About these data: all values are estimated by a machine-learned model of the named method and are neither calculated nor measured. Some random noise has been added.

We consider the nearest-neighbour pair of one Sr atom in place of a host Si atom and one Fe atom in an interstitial position in SiGe (F-43m), for which the ML-estimated HSE06 binding energy (drop in energy from two distant neutral defects to one neutral pair) is 2.0 eV.
For Pt substituting for Si paired with an extra F atom between lattice sites at nearest-neighbour distance in α-quartz SiO2, we find the ML-estimated HSE06 pair binding strength (energy by which the neutral pair lies below its separate neutral constituents) to be 3.13 eV.
For the W_Ge substitutional defect in the first coordination shell of a single Al interstitial in SiGe, ordered as zinc blende (the real alloy is random), the ML-estimated HSE06 binding energy (separated minus paired, all defects neutral) is 2.54 eV.
If you need the pair stabilization energy (energy saved by combining two neutral defects into a neutral complex) for Mg on the Si sublattice adjacent to substitutional Nb on the Ge site in SiGe, ordered as zinc blende (the real alloy is random), ML-estimated HSE06 gives 2.0 eV.
According to ML-estimated HSE06, the full dissociation energy (cost of separating the cluster into a vacancy and individual dopants, all neutral) for the vacancy-centred Sb2NV cluster in Si (Fd-3m) equals about 5.7 eV.
What does ML-estimated HSE06 give for the binding energy (neutral pair relative to its separate neutral parts, positive if bound) of Sb substituting for Si in the first coordination shell of a single Co interstitial in SiGe, ordered as zinc blende (the real alloy is random)? about 0.4 eV.
For the Te_Si substitutional defect at the junction of LaZn4 and Si(001) (remark: an idealized interface), ML-estimated r2SCAN gives the bulk-to-interface transfer energy (dopant energy at the best interface site minus that in the semiconductor) as -2.7 eV.
This section concerns the ErGa3/Ge(001) heterointerface hosting substitutional Sn (remark: an idealized interface), whose dopant segregation energy (positive if the dopant prefers the semiconductor interior to every interface site) in ML-estimated r2SCAN is 0.06 eV.
